ML-r2SCAN gives Li2BaP2O7 in C2/c a r2SCAN-BTE orientationally averaged lattice thermal conductivity at room temperature in the isotopically pure limit of 2.01 W/m·K.

ML-r2SCAN+rVV10 gives mercury uranium oxide (Hg₂UO₄) in P-1, no. 2 a m_e* of 3.1 m_0.

ML-r2SCAN predicts that the (110) surface of NbRhTe in F-43m has an IP of 4.16 eV.

ML-HSE06+SOC gives the In₀.₅₆₂₅Al₀.₄₃₇₅As₀.₉₃₇₅Sb₀.₀₆₂₅/Al₀.₁₂₅Ga₀.₈₇₅As₀.₉₃₇₅P₀.₀₆₂₅ interface, (001) orientation, at the in-plane lattice constant of InP (remark: this method failed a lab check) a valence band offset ΔE_v (positive if lower in the second layer) of -0.21 eV.

ML-HSE06 gives a Ba₂Ag₂GeS₅(0 0 1) slab in C2/m, no. 12 (from the bulk band edges) an IP of 5.06 eV.

ML-r2SCAN gives ZrFe4Zn in F-43m a direction-averaged coefficient of linear thermal expansion (CLTE) at room temperature of 12.7 ×10⁻⁶ K⁻¹.

ML-r2SCAN+rVV10 gives NiAl(110) on WO3(010) (monoclinic tungsten trioxide structure) (remark: this method failed a lab check) a work of separation of 0.89 J/m2.

ML-HSE06 predicts that Ba₄Ca₄ZnCdTe₁₀ in R3, no. 146 has an estimated bandgap energy of 2.13 eV.

ML-r2SCAN+rVV10 with HSE06 band edges gives orthorhombic scandium digermanide (010) on tetragonal AlGaAs₂(112) [zincblende (110)] (remark: this method failed a lab check) an electron Schottky barrier of 0.95 eV.

ML-r2SCAN gives IrPd6Ge in Fm-3m a heat of formation of -0.05 eV per atom.

ML-r2SCAN+rVV10 predicts that monolayer BiOI on TaSe2 has an unrelaxed interfacial cleavage energy of 0.24 J/m2.

ML-r2SCAN predicts that Ca₂Th₄NiBi₃C₄ in P4/mmm, no. 123 has a plasma frequency of 3.40 eV.

ML-HSE06 predicts that RaHfTeSe₂ in Pnma, no. 62 has an estimated bandgap energy of 0.81 eV.

ML-r2SCAN+rVV10 predicts that cubic boron arsenide (110) with a hcp erbium(0001) overlayer (remark: this method failed a lab check) has a work of separation of 2.94 J/m2.

ML-r2SCAN predicts that gallium cobalt hydride (GaCoH₆) in Pna2₁, no. 33 has a static k value of 10.6.

ML-r2SCAN with HSE06 band edges predicts that LaNi3 on ZnO(10-10) (remark: this method failed a lab check) has an electron Schottky barrier of -0.34 eV.

ML-r2SCAN+rVV10 predicts that intermetallic Mg₃In₆NiBi₉ in Cm, no. 8 has a plasma frequency of 2.53 eV.

ML-r2SCAN+rVV10 predicts that the RhS₂ bilayer (remark: this method failed a lab check) has a work of separation of 0.611 J/m2.

ML-r2SCAN gives intermetallic Cr₂Rh₉Zn in P4/mmm, no. 123 a heat of formation of -0.13 eV per atom.

ML-r2SCAN gives copper nickel selenide (Cu₂NiSe₃) in C2/m, no. 12 a heat of formation of -0.21 eV per atom.

ML-r2SCAN+rVV10 predicts that F-43m NbRuSb(110) on F-43m InAs(110) (remark: this method failed a lab check) has a work of separation of 2.17 J/m2.

ML-r2SCAN gives a Ca₇Zr(BO₃)₆(31-42) slab in R-3, no. 148 (from the bulk band edges) an IP of 6.18 eV.

ML-r2SCAN+rVV10 with HSE06 band edges predicts that N on the Te site in ZnInAsTe in R3m, no. 160 (remark: further charges may be stable) has a (0/−) defect level above the top of the valence band of 0.03 eV.

ML-HSE06 gives O on N's site in InN in F-43m (remark: further charges may be stable) a (+/0) defect level above the top of the valence band of 0.50 eV.